Rough figures, taken from calculations and perturbed at random

Crystal & Symmetry & System & Functional & Remark & Result \\
\hline
InGaZnO$_4$ & #10 & Zn$_{Ga}$–V$_{O}$, ordered arrangement of the alloy atoms & approximate hybrid DFT (HSE06) & - & E$_{bind}$ for Zn$_{Ga}$′ + V$_{O}^{••}$ → (Zn$_{Ga}$-V$_{O}$)$^{•}$ (> 0 is attractive) 0.75 eV \\
2H-WS$_2$ & #194 & Cl$_{S}$–Nb$_{W}$ & approximate hybrid DFT (HSE06) & - & E$_{bind}$ for neutral defects (> 0 is attractive) 1.64 eV \\
4H-SiC & #186 & P$_{Si}$–V$_{Si}$ & approximate hybrid DFT (HSE06) & P_Si–v_Si can rearrange into a lower defect; v_Si can rearrange into a lower defect & E$_{bind}$ for neutral defects (> 0 is attractive) 2.57 eV \\
monoclinic Ga$_2$O$_3$ & - & Be$_{Ga}$–V$_{Ga}$ & approximate hybrid DFT (HSE06) & Be_Ga–v_Ga(-4) may not be converged; Be_Ga–v_Ga can rearrange into a lower defect & (−3/−4) CTL above the VBM 2.21 eV \\